Compound  Symmetry  Functional  RMS Fermi velocity [×10⁵ m/s]
Sn2MnPd3O8  No. 2  ML-r²SCAN+U  2.58